Predictions of a model fitted to DFT (not simulated directly):

amorphous aluminum silicon zirconium oxynitride (Al0.67Si0.2Zr0.13O0.666N0.666)
functional: ML-r²SCAN with HSE06's shift
remark: a learned potential made the glass; this method failed a lab check
predicted Tauc gap: 3.93 eV

amorphous Ta0.7Bi0.3O2.2
functional: ML-r²SCAN with HSE06's shift
remark: a learned potential made the glass; this method failed a lab check
predicted Tauc gap: 4.26 eV

amorphous Hf58Zr19Si14Al9 oxide
functional: ML-r²SCAN with HSE06's shift
remark: a learned potential made the glass; this method failed a lab check
predicted Tauc gap: 5.46 eV

amorphous Hf0.84Al0.09Mg0.07O1.89
functional: ML-r²SCAN with HSE06's shift
remark: a learned potential made the glass; this method failed a lab check
predicted Tauc gap: 5.54 eV

amorphous Ca0.34Al0.26Si0.22B0.18O1.44
functional: ML-r²SCAN with HSE06's shift
remark: a learned potential made the glass; this method failed a lab check
predicted Tauc gap: 6.28 eV

amorphous Ta0.44S0.27Ag0.16Si0.13
functional: ML-r²SCAN with HSE06's shift
remark: a learned potential made the glass; this method failed a lab check
predicted Tauc gap: 2.31 eV

amorphous Te0.59S0.17Zr0.12Sb0.12
functional: ML-r²SCAN with HSE06's shift
remark: a learned potential made the glass; this method failed a lab check
predicted Tauc gap: 0.76 eV

amorphous Nb73Sn17Ta10 oxide
functional: ML-r²SCAN with HSE06's shift
remark: a learned potential made the glass; this method failed a lab check
predicted Tauc gap: 4.13 eV